Surrogate-model predictions

Fm-3m LaSe(100) on I-42d AgAlTe2(101)
functional: ML-r2SCAN+rVV10
remark: this method failed a lab check: work of separation
interface separation energy: 0.97 J/m²